- potassium molybdenum selenide (K2Mo3Se4) [P-1], (11-1) surface: ML-DFT (r2SCAN) specific surface energy 0.28 J/m²
- barium bismuth selenide (Ba4BiSe3) [Pm-3m]: ML-r²SCAN+rVV10 formation enthalpy -1.98 eV atom⁻¹
- CaY3Co8P8 [P4/mmm]: ML-DFT (r2SCAN) estimated band gap 0.00 eV
- scandium iridium boride (Sc2IrB6) [Pbam], V_B⁰ center, under boron-rich conditions: ML-DFT (r2SCAN) formation energy E_f 1.51 eV
- V-Pd-Ag compound VPd9Ag2 [P4/mmm], (110) surface: ML-DFT (r2SCAN) r²SCAN adsorption energy of OOH 3.12 eV
- Ti-ended Ti2GaC (0001) (211 MAX structure) covered by Rh (111): ML-r²SCAN+rVV10 (remark: this method failed a lab check) work of interfacial separation per unit area 6.19 J/m²
- film of crystalline Lu on Al2O3: ML-DFT (r2SCAN) (remark: a learned potential made the glass) work of adhesion Wad for rigid separation 4.83 J/m²
- indium molybdenum sulfide (In6MoS12) [Amm2]: ML-hybrid DFT (HSE06) high-frequency dielectric constant ε∞ 6.68
- Cd2HgS2Se [Cmc21], Li_Hg center: ML-hybrid DFT (HSE06) (remark: further charges may be stable) acceptor level (0/-) above Ev 0.05 eV
- Rh [Fm-3m], dilute solid solution of copper: ML-DFT (r2SCAN) dissolution energy from the elemental solute 0.30 eV
- Y-Sc-Sn compound YScSn [I4/mmm]: ML-DFT (r2SCAN) estimated band gap 0.00 eV
- O20P4SrY6 [P-1]: ML-DFT (r2SCAN) static dielectric constant 12.5